Neural-network predictions for known or invented materials (not calculations)

Calculations on a neutral vacant O site (Va_O) in ScSeO4 (Pc) (O-rich) with ML-DFT (r2SCAN) yield a formation energy of 1.54 eV.

With ML-r2SCAN with HSE06 band edges, we obtain for Sb on Ge's site in BaGeO3 (C2/c) (in the growth that favours it most) (remark: further charges may be stable) a formation energy with Fermi level in mid gap of 1.07 eV.

With ML-r2SCAN+rVV10, we obtain for Re(0001) on Ca-ended CaSnO3(010) (orthorhombic perovskite structure) (remark: this method failed a lab check) a work of separation of 1.20 J/m².

With ML-DFT (r2SCAN), we obtain for the Al_Si–Si_Al double antisite in Ba3Al2Si2 (Immm) (charge: 0) an energy to exchange two nearby atoms of 0.35 eV.